α-Mg3Sb2 (10-11)/cubic TiC (100) interface, fit 2 | ML-r2SCAN+rVV10 | closest atomic contact across the interface: 2.14 Å